Machine-learning estimates, not calculations

Crystal	Space group	Case	Functional	Remark	Result
Si	Fd-3m	vacancy-assisted B on Si sites (with V_Si) with charge +1, diamond-cubic	surrogate HSE06	-	migration barrier 2.25 eV
HfO2	Pca21	substitutional P on the O sublattice diffusing with a O vacancy, q = +3, polar orthorhombic	estimated HSE06	-	energy barrier for diffusion (excluding formation) 1.72 eV
SiC	F-43m	Hf migration by the vacancy mechanism, 3C, on C's site, paired with a vacancy of C, charge +2	surrogate r2SCAN	-	migration barrier 5.97 eV
corundum (Al2O3)	-	complex of a calcium atom occupying an aluminum lattice site and vanadium at an interstitial site	ML-HSE06	-	binding energy (positive if they attract) (Ca_Al(-1) + vanadium_i(0) → Ca_Al–vanadium_i(-1)) 0.44 eV
InGaZnO4	P2/m	Al on Ga's site next to Hf on In's site, an ordered alloy	estimated HSE06	-	pair binding energy at total charge +1 0.06 eV
MgO	Fm-3m	selenium hopping via vacancies, rock-salt, on O's site, paired with a vacancy of O, charge +2	ML-estimated r2SCAN	-	rate-limiting migration barrier 2.8 eV
BeO	-	O-site S with an adjacent O vacancy [+2], wurtzite	estimated r2SCAN	-	diffusion barrier 2.71 eV
wurtzite AlN	P63mc	I on N's site next to Sn on Al's site	ML-predicted HSE06	shallow levels aren't counted	location of ε(+1/0) above the valence band edge 4.71 eV
β-Si3N4	-	complex of In substituting for Si and a Si atom occupying a N site	ML-estimated HSE06	-	pair binding energy (In_Si(-1) + Si_N(-1) → In_Si–Si_N(-2)) -0.49 eV
bixbyite In2O3	-	nearest-neighbour configuration of Mg substituting for In and an extra Cr atom between lattice sites	estimated HSE06	shallow levels aren't counted	transition level for +2/+1 relative to the VBM 1.84 eV
wurtzite ZnO	-	substitutional N on the O sublattice beside Lu in place of one Zn atom	surrogate HSE06	-	binding energy for Lu_Zn(+1) + N_O(0) → Lu_Zn–N_O(+1) 0.1 eV
GaAs	F-43m	Ta_int [+3], zinc-blende	ML-estimated r2SCAN	-	kinetic barrier to long-range diffusion 1.76 eV
CuAu-I ordered InGaAs2	P-4m2	Ca on In's site next to interstitial F, an ordered alloy	surrogate HSE06	-	binding energy with pair and constituents neutral 0.88 eV
hexagonal La2O3	-	Ni_i defect next to H at an interstitial site	surrogate HSE06	-	fixed-charge binding energy (q = +1) 0.34 eV
ZnTe	F-43m	vacancy-mediated tin diffusion, zinc-blende, on Zn's site, paired with a vacancy of Zn, charge 0	surrogate r2SCAN	-	migration barrier 1.5 eV
CaF2	Fm-3m	B at a Ca site next to N replacing a F atom	ML-estimated HSE06	-	binding energy (Fermi level at the conduction band's bottom) 0.39 eV